Q: What does ML-r2SCAN give for the (20-21) facet of CaCu5-type YCo5?
A: The work function is 3.87 eV.

Q: What does ML-r²SCAN+rVV10 give for ZrSi2(001) with a Si3Ge(112) [diamond structure (110)] overlayer (remark: this method failed a lab check)?
A: The work of separation is 2.19 J/m².

Q: What does ML-r²SCAN+rVV10 give for RbTlTe2 (I4/mcm)?
A: The shear modulus is 12.0 GPa.

Task: estimate the ML-r2SCAN result for MgO3 (P-1).
Answer: static dielectric constant 6.32